Surrogate-model predictions

estimated HSE06 predicts that La on Zr's site next to a vacancy of Zr in zircon-type ZrSiO4 (remark: shallow levels aren't counted) has a position of the -3/-5 level above the VBM of 2.48 eV.